Formula, Symmetry, System, Method, Remark, Result
tetragonal LaCl2F, "I4/m, tetragonal", -, ML-r2SCAN meta-GGA, -, high-frequency dielectric constant ε_∞ (r2SCAN) 3.28
interface of AlAs0.3125P0.6875 with Zn0.875Cd0.125S0.1875Se0.8125 on a (001) ZnSe substrate, -, -, ML-HSE06 + SOC, this method failed a lab check, band offset CBM(Zn0.875Cd0.125S0.1875Se0.8125) − CBM(AlAs0.3125P0.6875) 0.07 eV
rhombohedral CaZrSb2(10-14) surface, "R-3m, rhombohedral", -, an ML model of the study of adsorption in HSE06 (starting from r2SCAN's structures), -, sulfur adsorption energy calculated with the HSE06 hybrid functional -0.74 eV
tetragonal tristrontium aluminate, "I4/mmm, tetragonal", -, ML-r2SCAN meta-GGA, -, ε_inf 3.41
VHf2Te2 in bilayer form, -, -, ML-r2SCAN+rVV10, this method failed a lab check, separation energy per unit area 0.385 J m-2
Mg4W3TeO16, P2, -, ML-r2SCAN meta-GGA, -, high-frequency dielectric constant ε_∞ (r2SCAN) 4.02
monoclinic InRhO4(010) surface, "P21/c, monoclinic", -, ML-RPBE, -, E_ads(H) from RPBE -1.81 eV
cubic Ca3La, "Fm-3m, cubic", -, ML-r2SCAN meta-GGA, -, estimated bandgap energy 0.00 eV
crystalline HfLaC2 gate electrode on a-ZrO2, -, -, ML-r2SCAN meta-GGA, a learned potential made the glass, work of adhesion W_ad for rigid separation 3.81 J m-2
α-sodium monouranate(010) surface, -, from the bulk band edges, ML-HSE06 hybrid DFT, -, VBM depth below vacuum 6.20 eV
tetragonal Nb3MoMn2, "P4/mmm, tetragonal", -, ML-DFT-LDA, -, shear modulus G 89 GPa
diamond(111)–In interface, -, -, ML-r2SCAN meta-GGA, -, interface energy per unit area 3.54 J m-2
Cu2ZnGeTe4(001) (I-4) with a La2O3(0001) (P-3m1) overlayer, -, -, ML-r2SCAN+rVV10 with HSE06 band edges, -, band offset VBM(La2O3) − VBM(Cu2ZnGeTe4) -2.26 eV
monoclinic V2InSnPt4, "Pm, monoclinic", "paired In-on-Pt and Pt-on-In antisites, charge: 0", ML-r2SCAN meta-GGA, -, energy cost of swapping two nearby atoms 1.30 eV
amorphous Si54Al36Ti10 oxide, -, -, ML-r2SCAN meta-GGA, a learned potential made the glass, formation energy per atom -2.99 eV atom⁻¹
C14H14P2O4Tb, P-1, -, ML-r2SCAN+rVV10, -, effective mass of electrons 5.4 m_e
amorphous Al-Mg-Zr-O (cation ratio Al:Mg:Zr = 46:30:24), -, -, ML-r2SCAN+rVV10, a learned potential made the glass, mass density (ρ) 3.78 g/cm^3
monoclinic Ca3PbS4, "C2/m, monoclinic", -, ML-HSE06 hybrid DFT, -, ε_inf 5.60
rhombohedral Au2SbTe(02-21) surface, "R-3m, rhombohedral", -, ML-r2SCAN meta-GGA, -, hydrogen adsorption energy calculated with the r²SCAN functional 0.16 eV
monoclinic Ba2SrIn2O6, "Pc, monoclinic", -, ML-r2SCAN+U and HSE06, -, ε_inf 3.85
Cs3KSe4, Immm, (103) surface, ML-r2SCAN+rVV10, -, surface formation energy 0.27 J m-2
orthorhombic BaCo(TeS3)2, "Pnma, orthorhombic", -, ML-r2SCAN+U and HSE06, -, total (electronic + ionic) dielectric constant 15.6
ZnSe(001)–Au2Ga interface, -, -, ML-r2SCAN meta-GGA, -, interface energy per unit area 0.47 J m-2
monoclinic InAl7N8, "Cm, monoclinic", O_N, ML-HSE06 hybrid DFT, further charges may be stable, (+1/0) charge transition level above the VBM 4.27 eV
cubic BaLaCo3Ge2B12(110) surface, "Fm-3m, cubic", -, ML-r2SCAN meta-GGA, -, WF 3.65 eV
orthorhombic YHf2Sn, "Cmcm, orthorhombic", -, ML-r2SCAN meta-GGA, -, heat of formation -0.48 eV atom⁻¹
stack with a mixed oxide of lutetium (75%) and magnesium (25%) between amorphous SiO2 and amorphous HfO2, -, -, ML-r2SCAN meta-GGA, a learned potential made the glass; this method failed a lab check; the HfO2 is largely crystalline, gate threshold voltage shift -0.264 V
"amorphous germanium-antimony-selenium (41 at.% Ge, 12 at.% Sb and 47 at.% Se)", -, -, ML-r2SCAN with HSE06's shift, a learned potential made the glass; this method failed a lab check, estimated E_Tauc 0.74 eV
orthorhombic Ca2In4Te7S, "Pbca, orthorhombic", -, ML-r2SCAN+rVV10, -, effective hole mass 1.02 m_e
Au13Zn2, P-1, -, ML-r2SCAN meta-GGA, -, shear modulus G 19.6 GPa
rhombohedral K6TeO6(01-12) surface, "R-3, rhombohedral", from the bulk band edges, ML-r2SCAN meta-GGA, -, VBM depth below vacuum 2.77 eV
orthorhombic Pb2HgF6, "Immm, orthorhombic", "paired Hg-on-F and F-on-Hg antisites, charge: 0", ML-r2SCAN meta-GGA, -, energy cost of swapping two nearby atoms 3.26 eV